Rough figures, taken from calculations and perturbed at random.

If you need the metastable transition level below conduction band (-1/-2) for B on C's site next to interstitial F in 4H-SiC (P63mc), approximate DFT-HSE06 gives 2.2 eV.
Entry for C on N's site next to C on N's site in wurtzite AlN (P63mc): approximate DFT-HSE06 metastable transition level below conduction band (+1/0) = about 3.61 eV.
For Cd vacancy in zinc-blende CdTe (F-43m), we find the approximate DFT-HSE06 metastable transition level below conduction band (0/-1) to be about 0.88 eV.
With approximate DFT-HSE06, the metastable transition level below conduction band (+1/0) for a H interstitial adjacent to Zr-site Sr (H_i–Sr_Zr) in monoclinic ZrO2 (P2_1/c) (remark: the host may rearrange around Sr_Zr–H_i(+1)) is about 3.63 eV.
